- 1L-GaS in contact with NiSi2 (110): ML-r2SCAN+rVV10 Wad (unrelaxed) 0.31 J/m²
- 1L-GeS in contact with Ti2CCl2: ML-r2SCAN+rVV10 Wad (unrelaxed) 0.25 J/m²